a-Si–Al–O–N (29.1 at.% Si, 6.4 at.% Al, 58.1 at.% O and 6.5 at.% N) by ML-r2SCAN (remark: a learned potential made the glass) => zero-frequency dielectric constant 4.68
amorphous Ti88Ni12 oxide by ML-r2SCAN (remark: a learned potential made the glass) => zero-frequency dielectric constant 30.5
a-TaSiSe (atomic ratio Ta:Si:Se = 45:10:45) by ML-r2SCAN (remark: a learned potential made the glass) => zero-frequency dielectric constant 17.2
a-Nb–Ta–O–N (17.2 at.% Nb, 16.5 at.% Ta, 29.8 at.% O and 36.4 at.% N) by ML-r2SCAN (remark: a learned potential made the glass) => zero-frequency dielectric constant 28.6